# A fitted model's guesses for possibly hypothetical materials (not simulated directly)

ML-DFT-r2SCAN predicts that Ag4La4Sr3 in Immm has an estimated energy gap of 0.0 eV.
ML-r2SCAN+rVV10 with HSE06 band edges gives the Ni (111)–TeO2 (100) (paratellurite type) interface an electron Schottky barrier of 2.0 eV.
ML-DFT-PBEsol predicts that Nb3ZrAs4 in R-3m has an intrinsic resistivity at 300 K of 52 μΩ·cm.
ML-DFT-HSE06 gives the (10-10) surface of SrSnIrO6 in P-31c (from the bulk band edges) an ionization potential of 6.5 eV.
ML-DFT-r2SCAN gives ZnMg2Co in P4/mmm an estimated energy gap of 0.0 eV.
ML-r2SCAN+rVV10 with HSE06 band edges predicts that the TmOI (001)/NaLuS2 (0001) heterointerface (remark: 4f levels left out) has an E_v(film) - E_v(substrate) of -2.8 eV.
ML-DFT-r2SCAN predicts that Ti3Sc/amorphous SiO2 (remark: a learned potential made the glass) has an unrelaxed work of separation of 3.7 J/m2.
ML-DFT-r2SCAN predicts that RhGe2 in Pnnm (remark: without LO-TO splitting) has a highest optical phonon frequency at Γ of 259 cm⁻¹.
ML-r2SCAN+rVV10 predicts that the (1 0 -1) facet of CuAgSb2Se4 in C2/c has an ionization potential of 4.9 eV.
ML-DFT-r2SCAN gives melt-quenched amorphous Zr0.68Lu0.32O0.736N0.736 (remark: a learned potential made the glass) a static dielectric constant of 26.
ML-r2SCAN+rVV10 gives melt-quenched amorphous La0.71Y0.29O0.782N0.479 (remark: a learned potential made the glass) a formation energy of -2.7 eV per atom.
ML-r2SCAN with HSE06 band edges predicts that calcium-site iron (FeCa) in CaCd2O3 in P-3m1 (at the defect's most favorable μ limit) (remark: further charges may be stable) has a defect formation energy with E_F halfway between the VBM and CBM of -0.4 eV.